Task: estimate the ML-r2SCAN+rVV10 result for Na2PaCl6 (space group P42/mnm).
Answer: cohesive energy 4.1 eV/atom

Task: estimate the ML-r2SCAN+rVV10 result for La2CuInO6 (space group R-3m).
Answer: cohesive energy 5.7 eV/atom

Q: What does ML-r2SCAN+rVV10 give for MnSi2Te4 (space group R-3m)?
A: The cohesive energy is 3.4 eV/atom.

Q: What does ML-r2SCAN give for VCr3Ir4 (space group I4/mmm)?
A: The cohesive energy is 5.8 eV/atom.

Q: What does ML-r2SCAN give for Mg5Pt (space group C2/m)?
A: The cohesive energy is 2.7 eV/atom.

Task: estimate the ML-r2SCAN result for Sc2Y3Ge (space group P63/mmc).
Answer: cohesive energy 4.3 eV/atom

Task: estimate the ML-r2SCAN result for Sr9YZr8In4Au2 (space group Cm).
Answer: cohesive energy 3.7 eV/atom

Q: What does ML-r2SCAN give for ScHf2Pd3 (space group P4/mmm)?
A: The cohesive energy is 5.5 eV/atom.

Q: What does ML-r2SCAN give for Mg4Zn3 (space group Pmmm)?
A: The cohesive energy is 1.7 eV/atom.

Q: What does ML-r2SCAN give for HfTiCuRh (space group F-43m)?
A: The cohesive energy is 5.5 eV/atom.

Q: What does ML-r2SCAN give for ScPt2 (space group Fd-3m)?
A: The cohesive energy is 6.1 eV/atom.

Q: What does ML-r2SCAN+rVV10 give for Cu2GeTe2S (space group Imm2)?
A: The cohesive energy is 3.5 eV/atom.

Q: What does ML-r2SCAN give for Cu2(OH)3F (space group P-1)?
A: The cohesive energy is 3.8 eV/atom.

Task: estimate the ML-r2SCAN result for Pt4AgIn4 (space group I4/mmm).
Answer: cohesive energy 4.3 eV/atom

Task: estimate the ML-r2SCAN result for SrCa2ZnO4 (space group Cmcm).
Answer: cohesive energy 5.1 eV/atom

Q: What does ML-r2SCAN give for Ca12Y2Si8CN8 (space group P1)?
A: The cohesive energy is 4.8 eV/atom.

Q: What does ML-r2SCAN+rVV10 give for NCuSb6 (space group C2/m)?
A: The cohesive energy is 3.1 eV/atom.

Q: What does ML-r2SCAN give for CaMgAu2 (space group P-6)?
A: The cohesive energy is 3.4 eV/atom.

Q: What does ML-r2SCAN+rVV10 give for Sr8CdSb3Se2 (space group C2)?
A: The cohesive energy is 3.5 eV/atom.

Task: estimate the ML-r2SCAN result for LiGa4Se8 (space group C2/m).
Answer: cohesive energy 3.2 eV/atom

Task: estimate the ML-r2SCAN result for ordered K0.75Rb2.25Gd2H9 (space group P21/c).
Answer: cohesive energy 2.6 eV/atom

Q: What does ML-r2SCAN give for Ca2(CN2)3 (space group Pbcn)?
A: The cohesive energy is 5.8 eV/atom.

Task: estimate the ML-r2SCAN result for TaMg2 (space group P63/mmc).
Answer: cohesive energy 3.6 eV/atom

Task: estimate the ML-r2SCAN result for Y2Zr6N7 (space group P42mc).
Answer: cohesive energy 6.9 eV/atom